Machine-learning estimates, not calculations

monoclinic hafnium dioxide, $\mathrm{Te_{O}}$-$\mathrm{F_{i}}$ by surrogate HSE06 -> pairing energy for $\mathrm{Te_{O}}^{0}$ + $\mathrm{F_{i}}^{-}$ ⇌ ($\mathrm{Te_{O}}$-$\mathrm{F_{i}}$)$^{-}$ (energy cost of separating the pair) 0.77 eV